Properties predicted by machine learning for possibly hypothetical materials (not simulated directly).

[ML-r2SCAN] SrCsScS3 (space group Cmcm, no. 63): electronic permittivity = 4.47
[ML-r²SCAN with HSE06 band edges] BaPt2Se3 (space group P41212), Ba vacancy, in the growth that favours it most (remark: further charges may be stable): formation energy with Fermi level in mid gap = 0.74 eV